Estimates from a network trained on simulations for real and hypothetical materials (not simulated directly).

[ML-RPBE] Y2Ga5 [P-3c1], (0001) surface: adsorption energy of N by RPBE = -0.4 eV
[ML-RPBE] (100) NiSr3O4 surface [I4/mmm, #139]: adsorption energy of O by RPBE = 2.1 eV
[ML-r²SCAN] (13-1) VSb2 surface [C2/m, #12]: adsorption energy of CO by r2SCAN = -1.1 eV
[an ML model of the study of adsorption in HSE06+D4 (starting from r2SCAN's structures)] (111) Y2CaSe4 surface [P2/m, #10]: adsorption energy of O by HSE06+D4 = 1.1 eV